Neural-network predictions for materials that may not exist (not calculations):

ML-r²SCAN with hybrid band edges run on amorphous Si0.6Sc0.4O1.8 on SiGe (remark: a learned potential made the glass; this method failed a lab check) finished: electron injection barrier = 2.85 eV
ML-HSE06 on a learned potential's paths run on monoclinic GaNb2SbTe4S4 (P21/c), Ga vacancy diffusion, ion charge: 3, path: the easiest finished: migration barrier = 1.10 eV
ML-HSE06 run on monoclinic ordered GeTe0.5Se0.5 (1 1 -1) surface (P21/m), from the bulk band edges finished: IP = 4.69 eV
ML-r²SCAN+rVV10 run on a-C–H (82 at.% C and 18 at.% H, mass density 2.146 g cm⁻³) (remark: a learned potential made the glass) finished: energy of formation from the elements = 0.40 eV per atom
ML-HSE06 with spin–orbit coupling run on In0.6875Al0.3125As0.0625Sb0.9375/AlGaSb (Al content 31.25%) heterojunction on a (110) CdTe substrate (remark: this method failed a lab check) finished: conduction band offset ΔEc (positive if lower in In0.6875Al0.3125As0.0625Sb0.9375) = -0.08 eV
ML-r²SCAN+rVV10 run on a-Sb0.51Te0.3Se0.19 (remark: a learned potential made the glass) finished: E-modulus = 22.6 GPa
ML-r²SCAN run on CuCdZnAlTe4 (I-4) finished: ε∞ (r2SCAN) = 8.3
ML-r²SCAN run on trigonal FeNb2 (0001) surface (P-3m1) finished: surface formation energy = 2.40 J m-2